Q: What does ML-r2SCAN give for Nb5LaK4O15 (C2/m, #12)?
A: The ω_p is 3.19 eV.

Task: estimate the ML-r2SCAN result for Au8Rh5Zn4MnBa (Fmm2, #42).
Answer: ω_p 3.24 eV

Task: estimate the ML-r2SCAN result for Ru5IrV3Mn3 (C2/m, #12).
Answer: ω_p 3.04 eV

Q: What does ML-r2SCAN give for LaHf12ZnAu2 (P-3m1)?
A: The ω_p is 2.53 eV.

Task: estimate the ML-r2SCAN result for Pd2CoSc5 (Pbam, #55).
Answer: ω_p 2.11 eV

Task: estimate the ML-r2SCAN result for Ga2IrTh6 (P-62m, #189).
Answer: ω_p 3.00 eV

Task: estimate the ML-r2SCAN result for Cr6Al6YbBa3 (P6mm, #183).
Answer: ω_p 1.63 eV

Q: What does ML-r2SCAN+rVV10 give for VSbSe4 (C2/m, #12)?
A: The ω_p is 1.26 eV.

Task: estimate the ML-r2SCAN+rVV10 result for Na3SnBi2 (Pmma).
Answer: ω_p 5.11 eV

Task: estimate the ML-r2SCAN result for NiAc2S4 (Cmmm).
Answer: ω_p 1.55 eV

Q: What does ML-r2SCAN give for HgPd2Te3 (P-3m1)?
A: The ω_p is 2.97 eV.

Task: estimate the ML-r2SCAN+rVV10 result for Zr2Sb2Ir3Rh (P21/c, #14).
Answer: ω_p 2.79 eV